Machine-learning estimates for possibly hypothetical materials (not first-principles results).

With ML-r2SCAN+rVV10 with HSE06 band edges, we obtain for Nb(110) on CdF2(110) (fluorite structure) an n-type Schottky barrier height of 0.0 eV.

Calculations on Pt₃Sn (111) on a LiF (110) (rock salt type) substrate with ML-r2SCAN+rVV10 with HSE06 band edges yield an n-type Schottky barrier height of 6.3 eV.

With ML-r2SCAN+rVV10 with HSE06 band edges, we obtain for Co (0001) on a ZrSiO₄ (101) (zircon type) substrate an n-type Schottky barrier height of 3.0 eV.

Calculations on Nb (110) on an In₂O₃ (110) (bixbyite structure) substrate with ML-r2SCAN+rVV10 with HSE06 band edges yield an n-type Schottky barrier height of -0.6 eV.

Calculations on Os (0001) on a LiF (001) (rock salt type) substrate with ML-r2SCAN+rVV10 with HSE06 band edges yield an n-type Schottky barrier height of 6.6 eV.

With ML-r2SCAN+rVV10 with HSE06 band edges, we obtain for TiN (001) on an In₂O₃ (11−20) (corundum structure) substrate an n-type Schottky barrier height of -0.7 eV.

With ML-r2SCAN+rVV10 with HSE06 band edges, we obtain for Ag (001) on a Li₃PO₄ (010) (lithiophosphate type) substrate an n-type Schottky barrier height of 4.3 eV.

With ML-r2SCAN+rVV10 with HSE06 band edges, we obtain for Cr(110) on Sr-ended SrSnO3(010) (orthorhombic perovskite structure) an n-type Schottky barrier height of 0.0 eV.

Calculations on Sb (0001) on a LiCl (110) (rock salt type) substrate with ML-r2SCAN+rVV10 with HSE06 band edges yield an n-type Schottky barrier height of 4.3 eV.

Calculations on Ni(111) on Bi2O3(010) (bismite structure) with ML-r2SCAN+rVV10 with HSE06 band edges yield an n-type Schottky barrier height of 1.3 eV.

With ML-r2SCAN+rVV10 with HSE06 band edges, we obtain for Bi (0001) on a LiTaO₃ (10−10) (lithium niobate type) substrate an n-type Schottky barrier height of 1.6 eV.

With ML-r2SCAN+rVV10 with HSE06 band edges, we obtain for Fe(110) on YTaO4(010) (M′-fergusonite structure) an n-type Schottky barrier height of 1.1 eV.

Calculations on Pd(111) on Al2O3(100) (β-gallia structure) with ML-r2SCAN+rVV10 with HSE06 band edges yield an n-type Schottky barrier height of 3.3 eV.

With ML-r2SCAN+rVV10 with HSE06 band edges, we obtain for W(110) on SrO(001) (rock salt structure) an n-type Schottky barrier height of 1.5 eV.

With ML-r2SCAN+rVV10 with HSE06 band edges, we obtain for Ag (001) on a MgF₂ (100) (rutile type) substrate an n-type Schottky barrier height of 2.2 eV.

With ML-r2SCAN+rVV10 with HSE06 band edges, we obtain for V (110) on an Al₂SiO₅ (101) (andalusite type) substrate an n-type Schottky barrier height of 2.4 eV.

Calculations on Y (0001) on a PbF₂ (110) (fluorite type) substrate with ML-r2SCAN+rVV10 with HSE06 band edges yield an n-type Schottky barrier height of 1.8 eV.

Calculations on Re (0001) on a Sr-terminated SrZrO₃ (010) (orthorhombic perovskite type) substrate with ML-r2SCAN+rVV10 with HSE06 band edges yield an n-type Schottky barrier height of 1.7 eV.

Calculations on Pt (111) on a CaTiO₃ (100) (orthorhombic perovskite type) substrate with ML-r2SCAN+rVV10 with HSE06 band edges yield an n-type Schottky barrier height of 0.7 eV.

With ML-r2SCAN+rVV10 with HSE06 band edges, we obtain for Cd (0001) on a Sb₂O₃ (100) (valentinite type) substrate an n-type Schottky barrier height of 1.0 eV.

Calculations on Cu (111) on a Bi₂O₃ (010) (bismite type) substrate with ML-r2SCAN+rVV10 with HSE06 band edges yield an n-type Schottky barrier height of 1.2 eV.

Calculations on Pb(001) on Hf-ended SrHfO3(101) (orthorhombic perovskite structure) with ML-r2SCAN+rVV10 with HSE06 band edges yield an n-type Schottky barrier height of 2.6 eV.

With ML-r2SCAN+rVV10 with HSE06 band edges, we obtain for Cr(110) on CeO2(111) (fluorite structure) an n-type Schottky barrier height of 0.6 eV.

Calculations on Ag(111) on YTaO4(−111) (M′-fergusonite structure) with ML-r2SCAN+rVV10 with HSE06 band edges yield an n-type Schottky barrier height of 1.7 eV.